{"compound": "ordered Mg0.25Cd0.75S", "space_group": "P-43m, No. 215", "method": "ML-HSEsol", "predicted band gap with spin-orbit coupling [eV]": 2.68}
{"compound": "NaF3", "space_group": "Im-3, No. 204", "method": "ML-HSE06 hybrid DFT", "birefringence": 0.225}